Machine-learning estimates, not calculations

Within ML-HSE06, a nearest-neighbor pair of substitutional Mg on the Zn sublattice and Ba substituting for In in crystalline InGaZnO4, with Ga and Zn ordered in rows is found to have a binding energy (attraction positive) for Ba_In(-1) + Mg_Zn(0) → Ba_In–Mg_Zn(-1) of 0.01 eV.